Machine-learning estimates, not calculations

compound  theory  remark  result
In(101)/TiTc(110) stack  surrogate r2SCAN+rVV10  -  ideal work of separation (W_sep) 2.9 J/m²
Zn(0001) on ZnWO4(010) (wolframite structure)  surrogate r2SCAN+rVV10  this method failed a lab check: a work of adhesion's change between two substrates  separation work 0.4 J/m²